Task: estimate the ML-r2SCAN result for AgYSe<sub>2</sub> (space group R-3m).
Answer: electronic contribution to the polarizability 16.1 Å³ per formula unit

Q: What does ML-r2SCAN give for Ac<sub>2</sub>Ti<sub>2</sub>O<sub>5</sub>S<sub>2</sub> (space group I4/mmm)?
A: The net magnetic moment μ is 0.000 μB per atom.

Task: estimate the ML-r2SCAN result for ZrSi<sub>2</sub>N<sub>4</sub> (space group I-4).
Answer: predicted volume deformation potential of the minimum direct band gap -1.38 eV

Q: What does ML-r2SCAN give for MoNiGa3 (space group C2/m)?
A: The minimum plasma frequency is 2.00 eV.

Q: What does ML-r2SCAN+rVV10 and r2SCAN give for Tl<sub>3</sub>NbO<sub>4</sub> (space group I-43m)?
A: The highest longitudinal-optic (LO) polar mode frequency is 819 cm⁻¹.

Q: What does ML-r2SCAN+rVV10 give for HfSnSe<sub>4</sub> (space group Cmc2<sub>1</sub>) (temperature: 300 K)?
A: The τ<sub>median</sub> of heat-conducting phonons is 24.1 ps.

Q: What does ML-r2SCAN give for Ge4Sb2Te7 (space group P-1)?
A: The hole effective mass along the c axis is 0.38 m₀.

Q: What does ML-r2SCAN give for Ba<sub>3</sub>RhZn (space group P2<sub>1</sub>/m)?
A: The localised surface plasmon Q factor (−ε<sub>1</sub>/ε<sub>2</sub>) for 633 nm light is 0.08.